Surrogate-model predictions

| Crystal | Method | Remark | Interface separation energy [J/m²] |
|---|---|---|---|
| C2/m Nb2Se(001) on R-3m NaTmS2(10-14) | estimated r²SCAN+rVV10 | this method failed a lab check: work of separation | 0.8 |
| TaB2 (10-11)/monoclinic Ga2O3 (100) interface | estimated r²SCAN+rVV10 | this method failed a lab check: work of separation | 0.8 |
| ThTe (100)/GaAs (100) interface | estimated r²SCAN+rVV10 | this method failed a lab check: work of separation | 3 |
| Pm-3m TiIr3(100) on I4/mmm TiGa3(112) | estimated r²SCAN+rVV10 | - | 4.6 |